Machine-learning estimates, not calculations

Q: What does surrogate r2SCAN+rVV10 give for the Im-3m Ta(100)/I4/mmm VNi3(001) interface?
A: The interface separation energy is 4.77 J m⁻².

Q: What does surrogate r2SCAN+rVV10 give for the P6_222 TaGe2(10-10)/Pm-3m Ni3Si(110) interface?
A: The interface separation energy is 4.44 J m⁻².

Task: estimate the surrogate r2SCAN+rVV10 result for the P6_3/mmc Ru(0001)/P6/mmm ScB2(10-11) interface.
Answer: interface separation energy 4.23 J m⁻²

Task: estimate the surrogate r2SCAN+rVV10 result for the P6_3/mmc Ti3Al(0001)/P6/mmm LaCu2(0001) interface.
Answer: interface separation energy 3.45 J m⁻²

Q: What does surrogate r2SCAN+rVV10 give for P4/mmm CoPt(100) on C2/m Ta2Te3(20-1)?
A: The interface separation energy is 1.43 J m⁻².

Q: What does surrogate r2SCAN+rVV10 give for the I4/mmm Ba2ZrO4(001)/Fm-3m LiH(100) interface?
A: The interface separation energy is 0.66 J m⁻².

Q: What does surrogate r2SCAN+rVV10 give for Ni(001) on HfO2(001) (tetragonal zirconia structure) (remark: this method failed a lab check: a work of adhesion's change between two substrates)?
A: The work of interfacial separation per unit area is 1.63 J m⁻².

Task: estimate the surrogate r2SCAN+rVV10 result for I4/mmm Sr4P2O(101) on P-3m1 Ge2As2Te5(0001).
Answer: interface separation energy 0.7 J m⁻²

Task: estimate the surrogate r2SCAN+rVV10 result for the P6_3/mmc Ti2AlC(0001)/Pbcn Mo2C(010) interface.
Answer: interface separation energy 4.83 J m⁻²

Q: What does surrogate r2SCAN+rVV10 give for the P6_3/mmc Zr2InN(0001)/R-3m SrCN2(11-20) interface (remark: this method failed a lab check: work of separation)?
A: The interface separation energy is 1.12 J m⁻².

Q: What does surrogate r2SCAN+rVV10 give for Zn(0001) bonded to quartz-type SiO2(0001) (remark: this method failed a lab check: a work of adhesion's change between two substrates)?
A: The work of interfacial separation per unit area is 0.21 J m⁻².

Q: What does surrogate r2SCAN+rVV10 give for the P4_2/mnm IrO2(100)/P4/nmm LaOF(001) interface (remark: this method failed a lab check: work of separation)?
A: The interface separation energy is 2.08 J m⁻².

Task: estimate the surrogate r2SCAN+rVV10 result for the P2_1/c MoO2(10-1)/C2/m Pt3Si(11-1) interface.
Answer: interface separation energy 1.99 J m⁻²

Q: What does surrogate r2SCAN+rVV10 give for P63/mmc Ti2AlC(0001) on Pnnm PtGe2(101)?
A: The interface separation energy is 4.03 J m⁻².

Q: What does surrogate r2SCAN+rVV10 give for Pnma Cr3C2(101) on P63/mmc AuSn(10-10)?
A: The interface separation energy is 2.21 J m⁻².

Task: estimate the surrogate r2SCAN+rVV10 result for the Fm-3m Pt(100)/I-42m Cu2HgSiTe4(103) interface (remark: this method failed a lab check: work of separation).
Answer: interface separation energy 2.79 J m⁻²

Q: What does surrogate r2SCAN+rVV10 give for the Im-3m Fe(100)/Pnma IrSi(010) interface?
A: The interface separation energy is 3.82 J m⁻².

Q: What does surrogate r2SCAN+rVV10 give for Cmcm InPO4(011) on Cmc21 Bi2SiO5(100)?
A: The interface separation energy is 1.37 J m⁻².

Q: What does surrogate r2SCAN+rVV10 give for the Cmcm LaRh(111)/F-43m BeS(110) interface (remark: this method failed a lab check: work of separation)?
A: The interface separation energy is 0.94 J m⁻².

Task: estimate the surrogate r2SCAN+rVV10 result for Al(001) on RuO2(110) (rutile structure) (remark: this method has passed no lab check, and failed one on pairs that react).
Answer: work of interfacial separation per unit area 3.83 J m⁻²

Task: estimate the surrogate r2SCAN+rVV10 result for the I4/mmm In(001)/P4_2/mnm MgF2(100) interface (remark: this method failed a lab check: work of separation).
Answer: interface separation energy 0.23 J m⁻²

Q: What does surrogate r2SCAN+rVV10 give for the C2/m TaTe2(20-1)/F-43m DyNiSb(110) interface (remark: this method failed a lab check: work of separation)?
A: The interface separation energy is 1.02 J m⁻².

Q: What does surrogate r2SCAN+rVV10 give for the I4/mmm TaNi2(112)/Pmc2_1 ScAlN2(010) [wurtzite (10-10)] interface (remark: this method failed a lab check: work of separation)?
A: The interface separation energy is 2.53 J m⁻².

Q: What does surrogate r2SCAN+rVV10 give for the Fm-3m ThN(100)/P2_1/c TaON(100) interface (remark: this method failed a lab check: work of separation)?
A: The interface separation energy is 2.97 J m⁻².

Task: estimate the surrogate r2SCAN+rVV10 result for Cu(001) bonded to BiOCl(001) (remark: this method failed a lab check: a work of adhesion's change between two substrates).
Answer: work of interfacial separation per unit area 0.56 J m⁻²

Q: What does surrogate r2SCAN+rVV10 give for Au(001) on Al-ended Ti2AlC(0001) (211 MAX structure) (remark: this method has passed no lab check, and failed one on pairs that react)?
A: The work of interfacial separation per unit area is 3.14 J m⁻².

Task: estimate the surrogate r2SCAN+rVV10 result for the C2/m NbAs2(20-1)/Im-3m Fe(110) interface.
Answer: interface separation energy 3.39 J m⁻²

Q: What does surrogate r2SCAN+rVV10 give for the R-3m RbDyO2(0001)/P-3m1 MgI2(0001) interface?
A: The interface separation energy is 0.17 J m⁻².

Task: estimate the surrogate r2SCAN+rVV10 result for the R-3m PdCoO2(01-15)/P-31m CdAs2O6(10-10) interface (remark: this method failed a lab check: work of separation).
Answer: interface separation energy 1.76 J m⁻²

Q: What does surrogate r2SCAN+rVV10 give for the Pm-3m Cu3Au(111)/P6/mmm ScB2(0001) interface?
A: The interface separation energy is 3.89 J m⁻².

Q: What does surrogate r2SCAN+rVV10 give for Fd-3m LiGa(100) on P4/nmm ThOTe(001) (remark: this method failed a lab check: work of separation)?
A: The interface separation energy is 0.42 J m⁻².

Q: What does surrogate r2SCAN+rVV10 give for the P2_1/m Ta2Se3(10-1)/Pm-3m TbZn(110) interface?
A: The interface separation energy is 1.77 J m⁻².